CaNiPdSi2 in P3, trigonal
functional: ML-r2SCAN meta-GGA
G: 51 GPa

AgCd4O12Ta3 in P-1, triclinic
functional: ML-r2SCAN+U
G: 60 GPa

Cr3Cu2MnO8 in R-3m, rhombohedral
functional: ML-r2SCAN meta-GGA
G: 69 GPa

AgCd2GaTe4 in I-4, tetragonal
functional: ML-r2SCAN meta-GGA
G: 16 GPa